La3SbO3 [No. 12] by ML-DFT-r2SCAN → equivalent Debye temperature for the first phonon frequency moment 392 K
Cd2(MoO4)(OH)2 [No. 15] by ML-DFT-r2SCAN → equivalent Debye temperature for the first phonon frequency moment 1113 K
Sr2ZnTeO6 [No. 14] by ML-DFT-r2SCAN → equivalent Debye temperature for the first phonon frequency moment 602 K
La2MnSe2S2 [No. 40] by ML-r2SCAN+rVV10 → equivalent Debye temperature for the first phonon frequency moment 294 K
Na2GeTeO6 [R3] by ML-DFT-r2SCAN → equivalent Debye temperature for the first phonon frequency moment 735 K
CaCl2 [No. 58] by ML-r2SCAN+rVV10 → equivalent Debye temperature for the first phonon frequency moment 306 K
Ca5ZnO6 [No. 12] by ML-DFT-r2SCAN → equivalent Debye temperature for the first phonon frequency moment 548 K
SrFe3Ru4O12 [No. 204] by ML-DFT-r2SCAN → equivalent Debye temperature for the first phonon frequency moment 671 K
LiAgIn2Se4 [No. 113] by ML-r2SCAN+rVV10 → equivalent Debye temperature for the first phonon frequency moment 293 K
Zn4Br5Cl3 [No. 44] by ML-r2SCAN+rVV10 → equivalent Debye temperature for the first phonon frequency moment 272 K
La3FeAs4O16 [No. 139] by ML-DFT-r2SCAN → equivalent Debye temperature for the first phonon frequency moment 715 K
ScAlBi2O6 [No. 146] by ML-r2SCAN+U → equivalent Debye temperature for the first phonon frequency moment 628 K